ML estimates for known or invented materials (not calculations)

With ML-r²SCAN+rVV10, we obtain for an Ir(001) coating on OsB<sub>2</sub>(210) (remark: this method failed a lab check) a work of separation W<sub>sep</sub> of 4.5 J m-2.
With ML-r2SCAN meta-GGA, we obtain for Va<sub>O</sub><sup>0</sup> in Ca<sub>4</sub>Mn<sub>7</sub>Sn<sub>3</sub>O<sub>23</sub> [Cmc2<sub>1</sub>, No. 36] (O-rich chemical potentials) a formation energy E<sub>f</sub> of 2.6 eV.
With ML-r²SCAN+rVV10, we obtain for amorphous titanium silicon hafnium lanthanum oxide (Si/(Ti+Si+Hf+La) = 0.34, Hf/(Ti+Si+Hf+La) = 0.18, La/(Ti+Si+Hf+La) = 0.14) (remark: a learned potential made the glass) a per-atom formation energy of -3.3 eV atom⁻¹.
With an ML model of the study of a defect (r²SCAN+rVV10, against HSE06's band edges), we obtain for Ga<sub>Rb</sub> in Cs<sub>2</sub>RbGaS<sub>3</sub> [R-3, No. 148] (remark: further charges may be stable) a defect formation energy at mid-gap under the most favorable growth conditions of 1.4 eV.
With ML-r²SCAN with HSE06's shift, we obtain for non-crystalline Te<sub>0.7</sub>Co<sub>0.24</sub>Zn<sub>0.06</sub> (remark: a learned potential made the glass; this method failed a lab check) an estimated Tauc gap of 1.1 eV.
Calculations on K<sub>2</sub>CaP<sub>2</sub>O<sub>7</sub> [P2<sub>1</sub>/c, No. 14] with ML-r2SCAN meta-GGA yield a bulk modulus of 45 GPa.
Calculations on Co<sub>2</sub>MnSn(110) (Fm-3m)/Pb<sub>2</sub>ZrTiO<sub>6</sub>(110) (I4mm) [perovskite (100)] with ML-r²SCAN+rVV10 with HSE06 band edges (remark: this method failed a lab check) yield a φ<sub>Bn</sub> of 1.1 eV.
Calculations on Sr<sub>2</sub>PdWO<sub>6</sub> [C2/m, No. 12] with ML-r2SCAN meta-GGA yield a high-frequency relative permittivity of 5.3.
Calculations on GaAs<sub>0.125</sub>Sb<sub>0.875</sub>/AlAs<sub>0.5</sub>Sb<sub>0.5</sub> on InP<sub>0.75</sub>Sb<sub>0.25</sub>(001) with ML-HSE06 with spin–orbit coupling (remark: this method failed a lab check) yield a valence band offset ΔE<sub>v</sub> (positive if lower in AlAs<sub>0.5</sub>Sb<sub>0.5</sub>) of 0.6 eV.
Calculations on RbCuMo<sub>2</sub>O<sub>8</sub> [P-3, No. 147] with ML-r2SCAN meta-GGA yield an effective hole mass of 6 m_e.
With ML-r²SCAN on a learned potential's paths, we obtain for diffusion of interstitial Rh in Mg<sub>3</sub>Rh<sub>4</sub>Pt [P4/mmm, No. 123] (path: the easiest) a diffusion barrier of 0.3 eV.
Calculations on Fe<sub>Ba</sub> in BaFe<sub>2</sub>S<sub>4</sub> [I4/m, No. 87] with ML-HSE06 hybrid DFT (remark: further charges may be stable) yield a donor level (0/1+) above E<sub>v</sub> of 0.3 eV.
Calculations on a-Co<sub>0.81</sub>Fe<sub>0.12</sub>Hf<sub>0.07</sub> with ML-r2SCAN meta-GGA (remark: a learned potential made the glass; the modulus is about 15% above a fully relaxed glass's) yield a tensile modulus of 156 GPa.
With ML-r²SCAN+rVV10, we obtain for GdTlPo<sub>2</sub> [R-3m, No. 166] an effective hole mass of 0.21 m_e.
Calculations on a-Al<sub>0.5</sub>In<sub>0.5</sub>O<sub>1.09</sub>N<sub>0.27</sub>/4H-SiC with ML-r²SCAN with hybrid band edges (remark: a learned potential made the glass; this method failed a lab check) yield a ΔE<sub>c</sub> (Al<sub>0.5</sub>In<sub>0.5</sub>O<sub>1.09</sub>N<sub>0.27</sub> relative to 4H-SiC) of -1.5 eV.
Calculations on HgAlCrSe4 [P213] with ML-r2SCAN meta-GGA yield a shear modulus μ of 26 GPa.
Calculations on monolayer PdSe2 on Re(0001) with ML-r²SCAN+rVV10 yield a rigid work of separation of 4.0 J m-2.
With ML-r²SCAN+rVV10, we obtain for Sr3Al2As4 [Pnnm] an effective hole mass of 0.5 m_e.
Calculations on Ti<sub>2</sub>Pd<sub>3</sub> on top of ZnS(001) with ML-r²SCAN with HSE06 band edges (remark: this method failed a lab check) yield a φ<sub>Bn</sub> of 1.1 eV.
With ML-r2SCAN meta-GGA, we obtain for Zr<sub>2</sub>Pd on top of SiGe(110) a γ<sub>int</sub> of -0.4 J m-2.
With ML-r²SCAN with HSE06 band edges, we obtain for As on O's site in Dy2O3 [P-3m1] (remark: further charges may be stable; 4f levels left out) an acceptor level (1−/0) above E<sub>v</sub> of 2.7 eV.
With ML-r²SCAN+rVV10, we obtain for a Pt<sub>3</sub>Sn(111) coating on Sr-terminated SrZrO<sub>3</sub>(101) (remark: this method failed a lab check) a work of separation W<sub>sep</sub> of 1.2 J m-2.
With ML-HSE06 hybrid DFT, we obtain for Au<sub>5</sub>S<sub>2</sub>Se<sub>7</sub> [Immm, No. 71] an estimated VBM–CBM gap of 0.0 eV.
With ML-r2SCAN meta-GGA, we obtain for a-HfSiO<sub>4</sub> with a largely disordered Ta<sub>3</sub>Hf metal gate, with 7 interfacial O atoms per nm² (remark: a learned potential made the glass; this method failed a lab check) a Φ<sub>m</sub>,eff of 4.0 eV.